compound & space group & theory & ε_inf \\
\hline
Cs₂MgHF₃ & #71 & ML-HSE06 & 2.5 \\
LiEu₂H₃NCl & #60 & ML-HSE06 & 4.6 \\